Neural-network predictions for possibly hypothetical materials.

AlAsP (P content 68.75%)–In0.125Al0.875P0.9375Sb0.0625 heterointerface (substrate: GaAs(001)) / ML-HSE06 + SOC (remark: this method failed a lab check) / VBO (AlAs0.3125P0.6875 − In0.125Al0.875P0.9375Sb0.0625): -0.1 eV
Sr7Al6HfO18 (strontium aluminum hafnium oxide) (R-3), (10-11) surface / ML-DFT (r2SCAN) / VBM depth below vacuum: 4.7 eV
Be1 Ge1 N2 (R3m), Be vacancy, under the most favorable growth conditions for the defect / ML-r2SCAN with HSE06 band edges (remark: further charges may be stable) / formation energy for EF in the middle of the band gap: 3.7 eV
Cu4 Pt7 Sc2 Si3 (Amm2) / ML-DFT (r2SCAN) / ΔEf: -0.8 eV atom⁻¹
amorphous Y48Si32Al20 oxide / ML-hybrid DFT (HSE06) (remark: a learned potential made the glass) / estimated Eg (with band tails): 5.5 eV
Hg2 Mg4 O5 Se2 Sr1 (C2/c), (101) surface / ML-DFT (r2SCAN) / VBM depth below vacuum: 5.0 eV
As1 F1 S2 (Pna21), (210) surface / ML-DFT-PBEsol / E_surf: 0.1 J/m2
Sr3SnF2 (Immm) / ML-DFT (r2SCAN) / ΔEf: -2.4 eV atom⁻¹